Surrogate-model predictions

α-Al2O3, +5 state of Nb(i) by ML-predicted r2SCAN => long-range migration barrier 4.72 eV